Rough figures, taken from calculations and perturbed at random

Task: estimate the approximate HSE06 result for Be hopping via vacancies in Ga2O3 in C2/m (β-phase, on Ga's site, paired with a vacancy of Ga, charge -4) (remark: The guest and the vacancy have formal charges of one sign, so they may repel, and be kept together only by the definition).
Answer: rate-limiting migration barrier (along [0 0 1]) 1.77 eV

Q: What does approximate r2SCAN give for diffusing P interstitials with charge -1 in ZrSiO4 (zircon-type)?
A: The migration barrier (along [0 0 1]) is 0.87 eV.

Task: estimate the approximate r2SCAN result for the +1 state of H atom at an interstitial site in wurtzite GaN.
Answer: activation energy for migration (within the (0 0 1) plane) 0.94 eV

Task: estimate the approximate HSE06 result for Sn in interstitial configuration carrying total charge +2 in AlAs in F-43m (zinc-blende).
Answer: activation energy for migration (in all three dimensions) 1.62 eV